Rough figures, taken from calculations and perturbed at random.

The approximate r2SCAN meta-GGA data give the solute energy within AlN referenced to that within GaN for the Zn-on-Al or Zn-on-Ga substitutional defect at the interface of AlN on (0001) GaN (2.85×10¹⁴ per cm²) as about 0.2 eV.
Approximate PBE0 predicts the pair binding energy for (La_Al-Zn_Al)⁰ formed from La_Al⁰ + Zn_Al⁰ (positive means attraction) for zinc at the aluminum position neighboring lanthanum at the aluminum position (ZnAl–LaAl) in alpha-alumina (R-3c, No. 167) to be about 0.8 eV.
[approximate r2SCAN (Ansatz, relaxing)] The per-defect segregation energy for a Σ11(113) grain boundary in Ir with P for its roomy atom is -1.8 eV.
Based on approximate HSE06 hybrid DFT, the pair binding energy for neutral pair from neutral constituents (positive means attraction) for a carbon interstitial neighboring oxygen on a lattice site (C_i–O_C) in carbon (Fd-3m, No. 227) is estimated at 9.14 eV.
Approximate r2SCAN+rVV10 with HSE06 band edges φ_Bn for tetragonal AlGaAs2 (100) [zincblende (110)] with an orthorhombic AuSn4 (110) overlayer (remark: this method failed a lab check: a barrier's change between two metals on one substrate): 0.6 eV.
